{"formula": "amorphous (SiO2)0.579(Nb2O5)0.258(TiO2)0.164", "xc": "ML-r2SCAN+rVV10", "remark": "a learned potential made the glass", "density [g/cm³]": 3.22}
{"formula": "W46Y29B25 glass (at.%)", "xc": "ML-r²SCAN", "remark": "a learned potential made the glass", "density [g/cm³]": 10.36}
{"formula": "amorphous Fe51Pt25B17P7", "xc": "ML-r²SCAN", "remark": "a learned potential made the glass", "density [g/cm³]": 10.77}
{"formula": "amorphous B74Zn19Al7 oxide", "xc": "ML-r2SCAN+rVV10", "remark": "a learned potential made the glass", "density [g/cm³]": 2.62}
{"formula": "amorphous Ge0.71Ca0.17Y0.12O1.098N0.448", "xc": "ML-r2SCAN+rVV10", "remark": "a learned potential made the glass", "density [g/cm³]": 4.49}
{"formula": "amorphous (Y2O3)0.558(Ga2O3)0.15(MgO)0.23(P2O5)0.062", "xc": "ML-r2SCAN+rVV10", "remark": "a learned potential made the glass", "density [g/cm³]": 4.80}
{"formula": "amorphous Ga8Ge53Sb8Te31 (at.%)", "xc": "ML-r2SCAN+rVV10", "remark": "a learned potential made the glass", "density [g/cm³]": 5.47}
{"formula": "amorphous La58Ge19Se23 (at.%)", "xc": "ML-r2SCAN+rVV10", "remark": "a learned potential made the glass", "density [g/cm³]": 6.10}